NaC8 (Fddd, #70) / ML-r2SCAN / phonon-limited resistivity at 300 K: 6 μΩ cm
Ti4GeB4N (P63/mmc) / ML-r2SCAN / phonon-limited resistivity at 300 K: 42 μΩ cm
Cu10CsAs3 (P63mc, #186) / ML-r2SCAN / phonon-limited resistivity at 300 K: 42 μΩ cm
ZnTi10NaGe3 (P4/nmm, #129) / ML-r2SCAN / phonon-limited resistivity at 300 K: 69 μΩ cm
Ga3IrLi2 (P63/mmc, #194) / ML-r2SCAN / phonon-limited resistivity at 300 K: 26 μΩ cm
platinum digermanide (PtGe2) (Fm-3m, #225) / ML-r2SCAN / phonon-limited resistivity at 300 K: 24 μΩ cm
BeHf2Si (P21/m, #11) / ML-r2SCAN / phonon-limited resistivity at 300 K: 24 μΩ cm
BaFeN (P42/mmc) / ML-r2SCAN / phonon-limited resistivity at 300 K: 36 μΩ cm
Zn3Fe2Pb (P6/mmm, #191) / ML-r2SCAN / phonon-limited resistivity at 300 K: 48 μΩ cm
Zr8C2O3 (C2/m, #12) / ML-r2SCAN / phonon-limited resistivity at 300 K: 89 μΩ cm
Ir3LaP2 (P6/mmm, #191) / ML-r2SCAN / phonon-limited resistivity at 300 K: 58 μΩ cm
FePd2Ge (Fm-3m, #225) / ML-PBEsol / phonon-limited resistivity at 300 K: 33 μΩ cm